At the ML-r2SCAN meta-GGA level, NaNi2O4 (space group P2/m) shows a total (electronic + ionic) dielectric constant of 10.
At the ML-r²SCAN+U and HSE06 level, calcium pyrovanadate (space group C2/m, monoclinic) shows a total (electronic + ionic) dielectric constant of 10.
At the ML-r²SCAN and r²SCAN+rVV10 level, Al1 F3 H2 O2 Pb1 (space group P-1, triclinic) shows a total (electronic + ionic) dielectric constant of 11.
At the ML-r2SCAN meta-GGA level, O6 Pa1 Sr1 Ti1 Y1 (space group P-1, triclinic) shows a total (electronic + ionic) dielectric constant of 24.
According to ML-r²SCAN and r²SCAN+rVV10, As2TeS2 (space group C2/c) has a total (electronic + ionic) dielectric constant of 15.
At the ML-r²SCAN+U and HSE06 level, Cr1 O7 Rb1 V2 (space group C2221, orthorhombic) shows a total (electronic + ionic) dielectric constant of 9.
At the ML-r2SCAN meta-GGA level, As2 Mg1 Zn2 (space group Pnma, orthorhombic) shows a total (electronic + ionic) dielectric constant of 29.
According to ML-r²SCAN and HSE06, Eu7I2F12 (space group P-6) has a total (electronic + ionic) dielectric constant of 10.
According to ML-r²SCAN+U, with HSE06's ε∞, Mg1 O8 Th1 V2 (space group Pc, monoclinic) has a total (electronic + ionic) dielectric constant of 14.
According to ML-r²SCAN+U, with HSE06's ε∞, Cl3 Ga1 V1 (space group R-3, rhombohedral) has a total (electronic + ionic) dielectric constant of 11.
According to ML-HSE06 hybrid DFT, Ba3 Cr2 O9 (space group R-3c, rhombohedral) has a total (electronic + ionic) dielectric constant of 15.
At the ML-r2SCAN meta-GGA level, Bi2WO6 (space group Aea2) shows a total (electronic + ionic) dielectric constant of 49.
According to ML-r2SCAN meta-GGA, AgB5Se8 (space group F-43m) has a total (electronic + ionic) dielectric constant of 10.
According to ML-r2SCAN meta-GGA, Ga1 In2 P3 (space group I-4m2, tetragonal) has a total (electronic + ionic) dielectric constant of 12.
According to ML-r²SCAN+U, with HSE06's ε∞, As2 O8 Sr1 Zn2 (space group P312, trigonal) has a total (electronic + ionic) dielectric constant of 9.
According to ML-r²SCAN+rVV10, Mn1 O10 Rb1 Zr3 (space group C2/c, monoclinic) has a total (electronic + ionic) dielectric constant of 17.